- orthorhombic C₂H₁₂F₆Na₂Si (Pnnm): ML-HSE06 predicted band gap 8.8 eV
- Ba2CuInS4 (P21/m): ML-HSEsol predicted band gap 2.0 eV
- Ba7HfSe6S3 (P-4): an ML model of an optimally tuned hybrid with spin-orbit coupling predicted band gap 3.7 eV
- CrGeSe3 (R-3): ML-HSE06 predicted band gap 1.6 eV
- trigonal Zn₂GeTe₄ (P-3m1): ML-HSE06 predicted band gap 0.0 eV
- trigonal YLi₂ScO₄ (P3m1): ML-HSE06 predicted band gap 5.5 eV
- MgGa2O4 (Pnma): ML-HSE06 predicted band gap 5.0 eV
- tetragonal ordered Ni₁₅Hg₀.₅Zn₀.₅O₁₆ (P4/mmm): ML-DD-r2SCANH with spin-orbit coupling predicted band gap 3.5 eV
- Li2LaGaS4 (I-4): ML-HSE06 predicted band gap 3.3 eV
- triclinic ordered Mg₂Al₀.₂₅Ga₀.₇₅S₃ (P1): ML-DD-r2SCANH with spin-orbit coupling predicted band gap 2.9 eV
- monoclinic ordered K₂Zn₃Si₀.₇₅Sn₀.₂₅As₄ (P2): ML-HSE06 predicted band gap 1.0 eV
- rhombohedral CuBe₂AlO₄ (R-3m): an ML model of an optimally tuned hybrid predicted band gap 4.7 eV
- orthorhombic CaZn₂BeO₄ (Pmn2₁): ML-HSE06 predicted band gap 4.0 eV
- trigonal RuOsSi₈ (P-31c): ML-HSE06 predicted band gap 0.3 eV
- Rb2H2Br3F (P21/c): ML-HSE06 predicted band gap 5.6 eV
- monoclinic Pd₈H₁₀F₂CaN₄O₂ (C2/c): ML-HSE06 predicted band gap 0.2 eV
- monoclinic lithium zinc orthosilicate (Cc): ML-DD-r2SCANH with spin-orbit coupling predicted band gap 8.0 eV
- orthorhombic HgGaAsSe (I2₁2₁2₁): ML-HSE06 predicted band gap 0.5 eV
- monoclinic Ca₂TaN₃ (C2/c): ML-HSE06 predicted band gap 3.1 eV
- CuNiFeKrS4 (P-1): ML-HSE06 predicted band gap 0.8 eV
- trigonal Ga₃BAs₆ (P31m): ML-HSE06 predicted band gap 0.6 eV
- BC2 (Pa-3): ML-HSE06 predicted band gap 0.0 eV
- monoclinic In₂AlVO₆ (C2/m): ML-HSE06 predicted band gap 2.6 eV
- tetragonal BaZnC (P4/nmm): ML-HSEsol predicted band gap 0.0 eV
- triclinic Ca₁₆Mn₈O₂₉ (P1): ML-HSE06 predicted band gap 2.6 eV
- monoclinic Rb₃Na₆V₂BrO₉ (P2₁/c): ML-HSE06 predicted band gap 4.7 eV
- monoclinic Cs₂Rb₂Bi₂Se₂O₉ (C2/m): ML-HSE06 predicted band gap 4.2 eV
- monoclinic Rb₂NiBr₂Cl₄ (P2): ML-HSE06 predicted band gap 1.4 eV
- BaRaY2Sc2Cu2Te10 (Pnma): ML-HSE06 predicted band gap 0.6 eV
- tetragonal K₃IrO₄ (I4/mmm): ML-HSEsol predicted band gap 2.0 eV
- hexagonal Ba₆Sc₂Ti₄O₁₇ (P6₃/mmc): ML-HSE06 predicted band gap 4.0 eV
- monoclinic K₂MoO₃Se (C2/m): ML-HSE06 predicted band gap 3.5 eV